Estimates for ideal, clean interfaces

Compound	Method	Remark	W_sep [J/m2]
rock-salt thorium monoselenide (100)/cubic cadmium selenide (100)	ML-r2SCAN+rVV10	this method failed a lab check: work of separation	1.17